Properties predicted by machine learning for known or invented materials (not first-principles results):

Q: What does ML-r²SCAN give for Li3Ir2Pt5Rh3 in P3m1?
A: The imaginary part of the dielectric constant due to interband transitions at 0.5 eV is 140.